Compound & Symmetry & System & Theory & VBM depth below vacuum [eV] \\
\hline
NbO$_6$SiTe & C2/c & (001) slab, from the bulk band edges & ML-hybrid DFT (HSE06) & 5.67 \\
Ta3Al2P3O15 & Pca21 & (100) surface, from the bulk band edges & ML-DFT (r2SCAN) & 5.62 \\